Predictions of a model fitted to DFT.

Task: estimate the ML-r²SCAN+rVV10 with HSE06 band edges result for a Ce (001) coating on LiF (001).
Answer: Ec − EF at the interface 4.3 eV

Task: estimate the ML-HSE06 hybrid DFT result for NaFr3Ag2P2 (space group P-1).
Answer: estimated E_gap 1.4 eV